Estimated by a model fitted to DFT

At the ML-estimated r2SCAN+rVV10 level, tetragonal CaHI(001) covered by tetragonal MgF₂(100) shows an ideal work of separation (W_sep) of 0.17 J/m^2.

According to ML-estimated r2SCAN+rVV10, tetragonal ZnGa₂Te₄(001) covered by cubic MgAu(100) (remark: this method failed a lab check: work of separation) has an ideal work of separation (W_sep) of 1.5 J/m^2.

According to ML-estimated r2SCAN+rVV10, orthorhombic PdGe(011) covered by rhombohedral Ti₅Al₂C₃(0001) has an ideal work of separation (W_sep) of 3.51 J/m^2.

According to ML-estimated r2SCAN+rVV10, the K(110)–δ-MoN-type MoN(0001) interface (remark: this method has passed no lab check, and failed one on pairs that react) has a separation work of 1.56 J/m^2.

According to ML-estimated r2SCAN+rVV10, hexagonal LaCu₂(101̄1) covered by hexagonal Hf₃Al₃C₅(0001) has an ideal work of separation (W_sep) of 2.61 J/m^2.

At the ML-estimated r2SCAN+rVV10 level, fluorite-type PtIn₂(110) covered by rhombohedral Pd₂₀Te₇(112̄0) shows an ideal work of separation (W_sep) of 2.08 J/m^2.

At the ML-estimated r2SCAN+rVV10 level, Pm-3m ThTe(110) on P-3m1 MgCl2(0001) (remark: this method failed a lab check: work of separation) shows an ideal work of separation (W_sep) of 0.32 J/m^2.

According to ML-estimated r2SCAN+rVV10, Fd-3m SrPd2(100) on P4/nmm LaSF(001) (remark: this method failed a lab check: work of separation) has an ideal work of separation (W_sep) of 1.49 J/m^2.

At the ML-estimated r2SCAN+rVV10 level, antiperovskite K₃AuO(100) covered by bcc Ta(100) (remark: this method failed a lab check: work of separation) shows an ideal work of separation (W_sep) of 1.03 J/m^2.

According to ML-estimated r2SCAN+rVV10, hexagonal Mg(0001) covered by tetragonal NbP(103) has an ideal work of separation (W_sep) of 1.85 J/m^2.

According to ML-estimated r2SCAN+rVV10, the RuAl(110)–rock salt-type MgO(001) interface (remark: this method failed a lab check: a work of adhesion's change between two substrates) has a separation work of 0.95 J/m^2.

At the ML-estimated r2SCAN+rVV10 level, Pm-3m ZrRu(100) on Fm-3m NiSi2(110) shows an ideal work of separation (W_sep) of 4.26 J/m^2.

According to ML-estimated r2SCAN+rVV10, cubic SrTiO₃(110) covered by cubic ZnAl₂O₄(100) has an ideal work of separation (W_sep) of 2.76 J/m^2.

At the ML-estimated r2SCAN+rVV10 level, R-3m PdCoO2(01-12) on F-43m CdTe(110) (remark: this method failed a lab check: work of separation) shows an ideal work of separation (W_sep) of 0.59 J/m^2.

At the ML-estimated r2SCAN+rVV10 level, I-42m Cu2ZnGeS4(110) on R-3m SrZrN2(10-14) shows an ideal work of separation (W_sep) of 1.05 J/m^2.

At the ML-estimated r2SCAN+rVV10 level, cubic LaNi₂(111) covered by fcc Rh(111) shows an ideal work of separation (W_sep) of 3.76 J/m^2.

At the ML-estimated r2SCAN+rVV10 level, In(101) on HfO2(001) (baddeleyite structure) (remark: this method failed a lab check: a work of adhesion's change between two substrates) shows a separation work of 0.66 J/m^2.

According to ML-estimated r2SCAN+rVV10, bcc Cr(111) covered by cubic YH₂(110) has an ideal work of separation (W_sep) of 2.31 J/m^2.

At the ML-estimated r2SCAN+rVV10 level, tetragonal Sn(110) covered by monoclinic NbSb₂(101̄) shows an ideal work of separation (W_sep) of 1.07 J/m^2.

At the ML-estimated r2SCAN+rVV10 level, orthorhombic Ag₅SbS₄(110) covered by rhombohedral Bi₂GeTe₄(0001) shows an ideal work of separation (W_sep) of 0.28 J/m^2.

At the ML-estimated r2SCAN+rVV10 level, TiSi₂(111) [Fddd] covered by trigonal Sc₂C(0001) shows an ideal work of separation (W_sep) of 2.91 J/m^2.

At the ML-estimated r2SCAN+rVV10 level, cubic CsPbF₃(100) covered by fcc Pb(100) (remark: this method failed a lab check: work of separation) shows an ideal work of separation (W_sep) of 0.36 J/m^2.

At the ML-estimated r2SCAN+rVV10 level, tetragonal WB(001) covered by hexagonal Ti₂AlC(0001) shows an ideal work of separation (W_sep) of 5.44 J/m^2.

According to ML-estimated r2SCAN+rVV10, cubic PbSe(111) covered by A15 Nb₃Te(111) (remark: this method failed a lab check: work of separation) has an ideal work of separation (W_sep) of 2.19 J/m^2.